Machine-learning estimates for known or invented materials (not simulated directly).

ScTa₆Co [P4/mmm], (101) surface
functional: ML-DFT-r2SCAN
surface energy σ: 2.40 J/m2

Si₂Bi₄AsSe₁₀ [R3̄m]
functional: ML-DFT-HSE06
estimated energy gap: 0.31 eV

RhPtSn [F4̄3m]
functional: ML-DFT-r2SCAN
formation energy from the elements: -0.42 eV per atom

V(110)/MoSi-terminated Mo₅Si₃(110) (W5Si3 structure) stack
functional: ML-r2SCAN+rVV10
remark: this method failed a lab check
ideal work of separation (W_sep): 5.01 J/m2

Ca₂Y₆ZnB [R3̄m]
functional: ML-DFT-r2SCAN
formation energy from the elements: -0.08 eV per atom

amorphous silicon lanthanum titanium oxide (La/(Si+La+Ti) = 0.18, Ti/(Si+La+Ti) = 0.05)
functional: ML-DFT-HSE06
remark: a learned potential made the glass
estimated band gap including tail states: 5.26 eV

Ru₆Si [P2₁/m]
functional: ML-DFT-r2SCAN
average linear thermal expansivity at room temperature: 7.2 ×10⁻⁶ K⁻¹

hexagonal MoC(101̄0) on top of tetragonal MnF₂(101)
functional: ML-r2SCAN+rVV10
remark: this method failed a lab check
separation work: 1.06 J/m2

HfCoCuAl [F-43m]
functional: ML-DFT-r2SCAN
formation energy from the elements: -0.39 eV per atom

Sc₂CuN [P2₁/c], (011) surface
functional: ML-DFT-r2SCAN
surface energy σ: 1.48 J/m2

Mg₄Ga₇AlSn₄N₁₆ [I4̄]
functional: ML-DFT-r2SCAN
valence-band hole effective mass: 1.53 m₀

Au(111)/LaScO₃(100) (orthorhombic perovskite structure) stack
functional: ML-r2SCAN+rVV10
remark: this method failed a lab check
ideal work of separation (W_sep): 0.91 J/m2